cubic Eu₂O₃ (space group Ia3̄, No. 206), native oxygen interstitial (Oᵢ) by ML-r2SCAN with HSE06 band edges (remark: further charges may be stable) -> (+/0) charge transition level above the VBM 0.5 eV
HgW3O5N5 (space group P21/c), O vacancy by ML-DFT-HSE06 (remark: further charges may be stable) -> (+/0) charge transition level above the VBM 0.9 eV
tetragonal BeCN₂ (space group I4̄2d, No. 122), aluminum dopant on a beryllium site (AlBe) by ML-DFT-HSE06 (remark: further charges may be stable) -> (+/0) charge transition level above the VBM 3.9 eV
orthorhombic SrHfS₃ (space group Pnma, No. 62), fluorine dopant on a sulfur site (FS) by ML-r2SCAN with HSE06 band edges (remark: further charges may be stable) -> (+/0) charge transition level above the VBM 2.3 eV
monoclinic PtO₂ (space group P2₁/c, No. 14), nitrogen dopant on an oxygen site (NO) by ML-DFT-HSE06 (remark: further charges may be stable) -> (+/0) charge transition level above the VBM 0.1 eV
SnS2 (space group P-3m1), Br on S's site by ML-DFT-HSE06 (remark: further charges may be stable) -> (+/0) charge transition level above the VBM 2.2 eV
triclinic Mg₁₅PtHf₈O₃₂ (space group P1, No. 1), native oxygen interstitial (Oᵢ) by ML-DD-RSH-CAM (remark: further charges may be stable) -> (+/0) charge transition level above the VBM 1.4 eV
trigonal GaAlTeO₆ (space group P3̄1c, No. 163), aluminum on the gallium site (AlGa) by ML-r2SCAN with HSE06 band edges (remark: further charges may be stable) -> (+/0) charge transition level above the VBM 0.7 eV